At the ML-r2SCAN with HSE06 band edges level, the PtCoO2/4H-SiC(000-1) interface (remark: this method failed a lab check) shows an n-type Schottky barrier height of 1.8 eV. According to ML-r2SCAN with HSE06 band edges, the Hf2Cu/GaSb(001) interface (remark: this method failed a lab check) has an n-type Schottky barrier height of 0.3 eV. According to ML-r2SCAN with HSE06 band edges, the TiCu2Al/4H-SiC(000-1) interface (remark: this method failed a lab check) has an n-type Schottky barrier height of 1.6 eV. At the ML-r2SCAN with HSE06 band edges level, CaBi2 on InGaP2(110) (remark: this method failed a lab check) shows an n-type Schottky barrier height of 0.8 eV. At the ML-r2SCAN with HSE06 band edges level, the CuAl/CdTe(001) interface (remark: this method failed a lab check) shows an n-type Schottky barrier height of 0.2 eV. At the ML-r2SCAN with HSE06 band edges level, the ZrAg/AlGaAs2(110) interface (remark: this method failed a lab check) shows an n-type Schottky barrier height of 0.8 eV. According to ML-r2SCAN with HSE06 band edges, the VB2/Ge(001) interface (remark: this method failed a lab check) has an n-type Schottky barrier height of 0.6 eV. At the ML-r2SCAN with HSE06 band edges level, the V2B3/GaP(110) interface (remark: this method failed a lab check) shows an n-type Schottky barrier height of 1.1 eV. According to ML-r2SCAN with HSE06 band edges, the AuZn/α-Ga2O3(0001) interface (remark: this method failed a lab check) has an n-type Schottky barrier height of 1.1 eV. At the ML-r2SCAN with HSE06 band edges level, the AuSn/Ge(110) interface (remark: this method failed a lab check) shows an n-type Schottky barrier height of 0.7 eV. According to ML-r2SCAN with HSE06 band edges, Hf2Au on InAlP2(110) (remark: this method failed a lab check) has an n-type Schottky barrier height of 0.9 eV. According to ML-r2SCAN with HSE06 band edges, the Fe3Pt/6H-SiC(0001) interface (remark: this method failed a lab check) has an n-type Schottky barrier height of 1.3 eV. At the ML-r2SCAN with HSE06 band edges level, Pd3B on SiGe(001) (remark: this method failed a lab check) shows an n-type Schottky barrier height of 0.7 eV. According to ML-r2SCAN with HSE06 band edges, the LaCu2/BeTe(110) interface (remark: this method failed a lab check) has an n-type Schottky barrier height of 1.3 eV. According to ML-r2SCAN with HSE06 band edges, the Hf2Ni/diamond(110) interface (remark: this method failed a lab check) has an n-type Schottky barrier height of 4.4 eV. At the ML-r2SCAN with HSE06 band edges level, the BaSi6/GaAs(001) interface (remark: this method failed a lab check) shows an n-type Schottky barrier height of 0.6 eV.